Estimated by a model fitted to DFT

Si in Fd-3m, Br migration by the vacancy mechanism, diamond-cubic, on Si's site, paired with a vacancy of Si, charge +1; surrogate HSE06; migration barrier: 2.21 eV
MgO in Fm-3m, cubic, interstitial N diffusion, rock-salt, 3- charge state; estimated r²SCAN; migration barrier: 2.15 eV
SiC in F-43m, cubic, V(C)-mediated Sn(C) diffusion, 3C, 2- charge state; surrogate HSE06; migration barrier: 5.31 eV
HfO2 in P21/c, monoclinic, interstitial S diffusion, monoclinic, neutral charge state; ML-HSE06; migration barrier: 1.73 eV
AlAs in F-43m, cubic, interstitial Si diffusion, zinc-blende, neutral charge state; ML-estimated r²SCAN; migration barrier: 0.87 eV
ZrO2 in P42/nmc, Si migration by the interstitial mechanism, tetragonal, charge 0; surrogate r²SCAN; migration barrier: 1.39 eV
Sc2O3 in Ia-3, cubic, interstitial As diffusion, bixbyite, 1+ charge state; ML-r²SCAN; migration barrier: 1.45 eV
GaN in P63mc, hexagonal, interstitial Ni diffusion, wurtzite, 1+ charge state; ML-HSE06; migration barrier: 0.81 eV
ZnO in P63mc, Si migration by the vacancy mechanism, wurtzite, on O's site, paired with a vacancy of O, charge +2; ML-estimated HSE06; migration barrier: 1.84 eV
GeO2 in P3121, trigonal, interstitial N diffusion, α-quartz, 1+ charge state; ML-estimated r²SCAN; migration barrier: 1.45 eV
ZnSe in F-43m, Pt migration by the interstitial mechanism, zinc-blende, charge +1; ML-predicted r²SCAN; migration barrier: 0.38 eV
InP in F-43m, cubic, interstitial Hf diffusion, zinc-blende, 1+ charge state; estimated r²SCAN; migration barrier: 1.46 eV
C in Fd-3m, cubic, interstitial vanadium diffusion, diamond-cubic, 1- charge state; surrogate r²SCAN; migration barrier: 3 eV
Ga2O3 in C2/m, monoclinic, interstitial P diffusion, β-phase, 1+ charge state; ML-r²SCAN; migration barrier: 0.81 eV
Ge in Fd-3m, cubic, interstitial Cu diffusion, diamond-cubic, neutral charge state; ML-estimated r²SCAN; migration barrier: 0.13 eV
CaF2 in Fm-3m, cubic, interstitial vanadium diffusion, fluorite-type, 2+ charge state; estimated r²SCAN; migration barrier: 2.37 eV
CdTe in F-43m, cubic, V(Te)-mediated F(Te) diffusion, zinc-blende, 3+ charge state; surrogate HSE06; migration barrier: 1.12 eV
Al2O3 in R-3c, rhombohedral, interstitial Cr diffusion, corundum, neutral charge state; ML-r²SCAN; migration barrier: 2.9 eV
BeO in P63mc, hexagonal, V(O)-mediated Cl(O) diffusion, wurtzite, 1+ charge state; ML-estimated r²SCAN; migration barrier: 5.11 eV